Neural-network predictions for real and hypothetical materials (not calculations).

Y2CuZn16 [R3m] was studied in ML-DFT (r2SCAN), where its optical absorption per unit volume of a small spherical particle in water between 400 and 700 nm equals 10.5 μm²/μm³. Within ML-r2SCAN+rVV10, tetragonal Ba₄SrAs₂IrRh₂ [P4/n] is found to have an optical absorption per unit volume of a small spherical particle in water between 400 and 700 nm of 16.5 μm²/μm³. Within ML-DFT (r2SCAN), monoclinic Pt₃Cr₄ [C2/m] is found to have an optical absorption per unit volume of a small spherical particle in water between 400 and 700 nm of 10.6 μm²/μm³. tetragonal VPd₉Zn₂ [P4/mmm] was studied in ML-DFT (r2SCAN), where its optical absorption per unit volume of a small spherical particle in water between 400 and 700 nm equals 13.0 μm²/μm³. orthorhombic SrHf₂Sc₂Ge₂Sb₂Pd₂ [Cmm2] was studied in ML-DFT (r2SCAN), where its optical absorption per unit volume of a small spherical particle in water between 400 and 700 nm equals 12.1 μm²/μm³. Within ML-DFT (r2SCAN), monoclinic Ba₃Tb₂Zn₄Ga₃Cu₅ [C2] is found to have an optical absorption per unit volume of a small spherical particle in water between 400 and 700 nm of 22.1 μm²/μm³. Within ML-DFT (r2SCAN), orthorhombic ScRu₂Si₄ [Pnma] is found to have an optical absorption per unit volume of a small spherical particle in water between 400 and 700 nm of 10.1 μm²/μm³. Within ML-DFT (r2SCAN), rhombohedral Cr₃Ga₄Co₁₀Ir₃ [R3̄m] is found to have an optical absorption per unit volume of a small spherical particle in water between 400 and 700 nm of 10.7 μm²/μm³. Within ML-DFT (r2SCAN), VTa2Pd [P42/mmc] is found to have an optical absorption per unit volume of a small spherical particle in water between 400 and 700 nm of 11.6 μm²/μm³. trigonal ZrTiInC [P3̄m1] was studied in ML-DFT (r2SCAN), where its optical absorption per unit volume of a small spherical particle in water between 400 and 700 nm equals 14.0 μm²/μm³. orthorhombic Sr₂Pd₃ [Cmce] was studied in ML-DFT (r2SCAN), where its optical absorption per unit volume of a small spherical particle in water between 400 and 700 nm equals 18.4 μm²/μm³. tetragonal PdTi₄Zn₂In [P4/mmm] was studied in ML-DFT (r2SCAN), where its optical absorption per unit volume of a small spherical particle in water between 400 and 700 nm equals 16.5 μm²/μm³.